Estimates from a network trained on simulations for real and hypothetical materials (not simulated directly)

## CrB/InGaP2(110) contact
ML-DFT-r2SCAN results
areal energy density of the interface: 1.91 J/m2

## Sc5Pb3/CdZnTe2(001) contact
ML-DFT-r2SCAN results
areal energy density of the interface: -0.57 J/m2

## Lu/InP(001) contact
ML-DFT-r2SCAN results
areal energy density of the interface: -3.23 J/m2

## NiSi2/β-Ga2O3(100) contact
ML-DFT-r2SCAN results
areal energy density of the interface: 0.50 J/m2

## ScRe2 on AlSb(110)
ML-DFT-r2SCAN results
areal energy density of the interface: 0.58 J/m2

## ZrPt3/CdZnTe2(001) contact
ML-DFT-r2SCAN results
areal energy density of the interface: 1.08 J/m2

## NbAu2/GaP(001) contact
ML-DFT-r2SCAN results
areal energy density of the interface: 1.12 J/m2

## Cd/AlGaN2(10-10) contact
ML-DFT-r2SCAN results
areal energy density of the interface: 1.57 J/m2

## Hf2Ga/AlGaAs2(001) contact
ML-DFT-r2SCAN results
areal energy density of the interface: 0.29 J/m2

## Hf3Si2/α-Ga2O3(0001) contact
ML-DFT-r2SCAN results
areal energy density of the interface: -3.51 J/m2

## Pt3Ga/AlN(0001) contact
ML-DFT-r2SCAN results
areal energy density of the interface: 1.54 J/m2

## Zn/CdTe(110) contact
ML-DFT-r2SCAN results
areal energy density of the interface: 0.52 J/m2

## Hf3Si2/Ga2AsP(110) contact
ML-DFT-r2SCAN results
areal energy density of the interface: 0.70 J/m2

## Nb2Se3/InP(001) contact
ML-DFT-r2SCAN results
areal energy density of the interface: 0.72 J/m2

## ScB12 on AlAs(001)
ML-DFT-r2SCAN results
areal energy density of the interface: 1.68 J/m2

## TiSb2/InAlP2(001) contact
ML-DFT-r2SCAN results
areal energy density of the interface: 0.75 J/m2

## ZrGa2/InAlAs2(001) contact
ML-DFT-r2SCAN results
areal energy density of the interface: 0.54 J/m2

## PdGe on GaSb(001)
ML-DFT-r2SCAN results
areal energy density of the interface: 0.55 J/m2

## ZrB12 on Si(001), with segregated Ga
ML-DFT-r2SCAN results
areal energy density of the interface: 1.35 J/m2

## NbTe2 on H-terminated diamond(111)
ML-DFT-r2SCAN results
areal energy density of the interface: -0.21 J/m2

## Yb3Ge5/ZnO(10-10) contact
ML-DFT-r2SCAN results
areal energy density of the interface: -1.63 J/m2

## Ru2Si/AlGaAs2(001) contact
ML-DFT-r2SCAN results
areal energy density of the interface: 1.13 J/m2

## HfGa3/ZnO(0001) contact
ML-DFT-r2SCAN results
areal energy density of the interface: -2.27 J/m2

## Pt3Sn/N-terminated diamond(001) contact
ML-DFT-r2SCAN results
areal energy density of the interface: 4.09 J/m2